Estimates for ideal, clean interfaces

compound, theory, remark, work of separation W_sep [J m⁻²]
Ta₂Se₃(101̄) on top of LaPt₂(111), surrogate r²SCAN+rVV10, -, 1.58
α-W(110) on top of zirconium dihydride (101), surrogate r²SCAN+rVV10, -, 3.62
vanadium(110) on top of trigonal germanium dioxide (101̄1), surrogate r²SCAN+rVV10, this method failed a lab check: work of separation, 3.5
TmTl(110) on top of Pd₂B(010), surrogate r²SCAN+rVV10, -, 2.83